Machine-learning estimates, not calculations

formula; functional; remark; work of separation [J/m²]
P-6m2 NbN(10-11) on P4/nmm CaHI(001); ML-estimated r2SCAN+rVV10; this method failed a lab check: work of separation; 0.8
Ti3Se4(10-10) (P63/m) covered by PdTe2(0001) (P-3m1); ML-estimated r2SCAN+rVV10; -; 1.2